# ML estimates for real and hypothetical materials

[an ML model of a learned potential] Si28.1La2.4Ti2.1Mg1.7O65.7 glass: density = 2.5 g cm⁻³
[ML-DFT-r2SCAN] beryllium monosulfide (BeS) [P63mc], (10-10) facet: surface energy γ = 0.7 J m-2
[ML-r²SCAN+rVV10] cubic calcium oxide (100)/cubic indium phosphide (110) interface (remark: this method failed a lab check): work of separation = 0.5 J m-2
[ML-DFT-r2SCAN] Ti [P63/mmc], dilute Ag solute: heat of solution with respect to the pure elemental solute = 0.4 eV